Approximate values from a learned model for possibly hypothetical materials (not simulated directly)

## orthorhombic Hf3Ti9N11 (Pma2, #28), (001) face
ML-RPBE results
adsorption energy of atomic oxygen at the GGA-RPBE level: -0.77 eV

## trigonal NiCu (P-3m1, #164), (11-20) face
an ML model of the study of adsorption in HSE06+D4 (starting from r2SCAN+rVV10's structures) results
sulfur adsorption energy E_ads at the HSE06-D4 level: -2.24 eV

## monoclinic Ca8Pd2Al (C2/m, #12), (110) face
an ML model of the study of adsorption in HSE06 (starting from r2SCAN's structures) results
hybrid-DFT (HSE06) adsorption energy for *H: -0.73 eV

## tetragonal TlGa2AlAs4 (I-4, #82), (211) face
ML-RPBE results
adsorption energy of atomic oxygen at the GGA-RPBE level: 0.09 eV

## Nb2NiSi2 (C2/m), (31-1) surface
ML-RPBE results
adsorption energy of atomic oxygen at the GGA-RPBE level: -1.29 eV

## Ir2NbAl (P4/mmm), (001) surface
ML-RPBE results
CO adsorption energy (RPBE): -1.55 eV

## monoclinic Ag2CdGeSe3Te (Cm, #8), (021) face
ML-RPBE results
OOH adsorption energy (RPBE): 3.94 eV

## rhombohedral V3OS3 (R-3, #148), (10-11) face
an ML model of the study of adsorption in HSE06 (starting from r2SCAN's structures) results
hybrid-DFT (HSE06) adsorption energy for *O: 0.09 eV

## trigonal CsZr2As3 (P-3m1, #164), (10-12) face
ML-r2SCAN results
O adsorption energy (r2SCAN): -0.41 eV

## tetragonal Co3B (I-4, #82), (110) face
ML-RPBE results
adsorption energy of atomic hydrogen at the GGA-RPBE level: -0.36 eV

## tetragonal RbK2OI (P4/mmm, #123), (100) face
ML-r2SCAN results
energy of adsorption of CO (r²SCAN meta-GGA): -1.48 eV

## hexagonal AlMn6Sn6 (P6/mmm, #191), (30-31) face
an ML model of the study of adsorption in HSE06 (starting from r2SCAN's structures) results
adsorption energy E_ads of CO calculated with the HSE06 hybrid functional: -1.37 eV

## MgSnP2 (I-42d), (110) surface
ML-RPBE results
adsorption energy of atomic oxygen at the GGA-RPBE level: 0.02 eV

## cubic Ag3WB4 (P-43m, #215), (100) face
ML-r2SCAN results
energy of adsorption of CO (r²SCAN meta-GGA): -0.87 eV

## hexagonal K3Ag3Sn (P6_3/m, #176), (0001) face
an ML model of the study of adsorption in HSE06+D4 (starting from r2SCAN's structures) results
oxygen adsorption energy E_ads at the HSE06-D4 level: 0.11 eV

## tetragonal Al2Pd6Ru9Pt7 (I4/mmm, #139), (112) face
an ML model of the study of adsorption in HSE06 (starting from r2SCAN's structures) results
adsorption energy E_ads of CO calculated with the HSE06 hybrid functional: -2.13 eV

## trigonal Hf(HPO3)2 (P-3m1, #164), (10-12) face
an ML model of the study of adsorption in HSE06 (starting from r2SCAN's structures) results
hybrid-DFT (HSE06) adsorption energy for *F: 1.38 eV

## tetragonal SrNi9Hf4 (I4/mcm, #140), (101) face
ML-RPBE results
adsorption energy of atomic oxygen at the GGA-RPBE level: -1.88 eV

## Sr3Ru(CN)3 (P63/m), (31-40) surface
an ML model of the study of adsorption in HSE06 (starting from r2SCAN's structures) results
hybrid-DFT (HSE06) adsorption energy for *S: -1.52 eV

## tetragonal CaNaH3 (I4/mmm, #139), (116) face
ML-r2SCAN results
H adsorption energy (r2SCAN): 0.39 eV

## orthorhombic HoCo2Sb (Pmma, #51), (001) face
an ML model of the study of adsorption in HSE06+D4 (starting from r2SCAN's structures) results
hydrogen adsorption energy E_ads at the HSE06-D4 level: -0.35 eV

## CaCd2Zn (Cmcm), (112) surface
ML-RPBE results
adsorption energy of atomic oxygen at the GGA-RPBE level: -0.91 eV

## triclinic CuIn7 (P-1, #2), (01-2) face
an ML model of the study of adsorption in HSE06 (starting from r2SCAN's structures) results
adsorption energy E_ads of NH3 calculated with the HSE06 hybrid functional: -0.34 eV

## orthorhombic LaZr2N4 (Pnma, #62), (102) face
ML-r2SCAN results
H adsorption energy (r2SCAN): -1.73 eV

## rhombohedral Co3Pt2Cu5 (R-3m, #166), (11-20) face
ML-r2SCAN results
H adsorption energy (r2SCAN): -0.54 eV

## tetragonal CaPd7Ge2 (I4/mmm, #139), (101) face
ML-RPBE results
OH adsorption energy (RPBE): -0.27 eV

## PdPbAs (P213), (100) surface
ML-r2SCAN results
energy of adsorption of CO (r²SCAN meta-GGA): -0.55 eV

## cubic MgTiAlV (Fm-3m, #225), (110) face
ML-RPBE results
adsorption energy of atomic hydrogen at the GGA-RPBE level: -0.73 eV

## tetragonal TiFe7Ir24 (I4/mmm, #139), (116) face
ML-RPBE results
adsorption energy of atomic carbon at the GGA-RPBE level: 1.32 eV

## cubic Ac2CdCs (Fm-3m, #225), (110) face
ML-RPBE results
adsorption energy of atomic oxygen at the GGA-RPBE level: -2.50 eV

## trigonal BaHf2N3 (P-3m1, #164), (10-13) face
ML-r2SCAN results
H adsorption energy (r2SCAN): -0.85 eV

## orthorhombic LuYCr2O8 (F222, #22), (001) face
ML-r2SCAN results
N adsorption energy (r2SCAN): 1.85 eV